Estimates, from a fitted model

For each compound: ML-estimated work function [eV]; ML-estimated formation energy [eV/at.]; ML-estimated atomic volume Ω [Å³]; ML-estimated polycrystalline bulk modulus [gigapascals]
RuS₁.₆₇O₀.₃: 5.0, -0.72, 14.22, 193
CoPO: 5.1, -1.24, 11.01, 189
SnPbSe₂: 4.6, -0.46, 27.7, 48.2
Cr₀.₁Mn₀.₉: 4.2, -0.06, 12.62, 115
LaRuS3 [Pnma]: 4.7, -1.44, 19.55, 99
Eu₄Ni₁₅Au: 3.9, -0.25, 14.50, 124
Hf2SiC: 4.1, -0.91, 15.12, 187
Co₀.₇₅Ni₀.₂₅Si₂: 5.0, -0.35, 12.91, 175